Q: What does ML-r2SCAN+rVV10 give for non-crystalline tellurium hafnium phosphorus oxide (Hf/(Te+Hf+P) = 0.26, P/(Te+Hf+P) = 0.07) (remark: a learned potential made the glass)?
A: The E-modulus is 56 GPa.